Neural-network predictions for real and hypothetical materials:

With ML-r2SCAN+rVV10, we obtain for C4H10DyN3O12 (P-1) an effective mass of electrons of 13.0 m0.

Calculations on Rb3Ag2F9 (P-3m1) with ML-r²SCAN yield an effective mass of electrons of 2.60 m0.

Calculations on RbBr4 (P1) with ML-HSE06 with spin-orbit coupling where it matters, over all directions yield an effective mass of electrons of 2.06 m0.

Calculations on TbCrGeO5 (Pbam) with ML-r²SCAN yield an effective mass of electrons of 1.22 m0.

With ML-r2SCAN+rVV10, we obtain for Hf8H2Cu2N12O (C2/c) an effective mass of electrons of 1.43 m0.

With ML-r²SCAN, we obtain for Ca2WCN14 (P21/c) an effective mass of electrons of 6.6 m0.

With ML-r²SCAN, we obtain for Sr2O(O3) (P42) an effective mass of electrons of 1.35 m0.

With ML-r²SCAN, we obtain for Rb2EuF5 (Pnma) an effective mass of electrons of 40 m0.

Calculations on C12H10O4 (P-1) with ML-r2SCAN+rVV10 yield an effective mass of electrons of 4.2 m0.

With ML-r2SCAN+rVV10, we obtain for RuOI2 (Immm) an effective mass of electrons of 0.37 m0.

Calculations on CaTiO3 (Cmcm) with ML-r²SCAN yield an effective mass of electrons of 0.78 m0.

With ML-r2SCAN+U, we obtain for Zn2Ge3MoP2O14 (P6_3mc) an effective mass of electrons of 2.14 m0.

Calculations on C11H6ClMnO4S (P-1) with ML-r2SCAN+rVV10 yield an effective mass of electrons of 9.8 m0.

With ML-r²SCAN, we obtain for Cr14MoO24 (P-1) an effective mass of electrons of 9.7 m0.

Calculations on Rb5Au3O2 (Pbam) with ML-r2SCAN+rVV10 yield an effective mass of electrons of 0.69 m0.

Calculations on Zn4Mg6Ge3Si7N20 (Pm) (carriers: electrons) with ML-HSE06 with spin-orbit coupling where it matters yield an effective mass of electrons of 0.36 m0.

Calculations on BaAgScF6 (P-31c) with ML-r²SCAN yield an effective mass of electrons of 0.67 m0.

Calculations on Bi2Se2ICl (P3m1) with ML-r2SCAN+rVV10 yield an effective mass of electrons of 0.31 m0.

With ML-r2SCAN+rVV10, we obtain for Zr2TeSe3 (Cc) an effective mass of electrons of 0.56 m0.

With ML-r²SCAN, we obtain for Ba4PtTi2O10 (Cmce) an effective mass of electrons of 2.73 m0.

Calculations on Sr3SiAs4 (Pnma) with ML-r2SCAN+rVV10 yield an effective mass of electrons of 0.85 m0.

With ML-r²SCAN, we obtain for Co2Sn3Se3 (R-3) an effective mass of electrons of 1.50 m0.

With ML-r2SCAN+U, we obtain for NiTe2O5 (Pnma) an effective mass of electrons of 1.96 m0.

With ML-r2SCAN+rVV10, we obtain for Li12Ta2Ga3Br25 (R3m) an effective mass of electrons of 4.2 m0.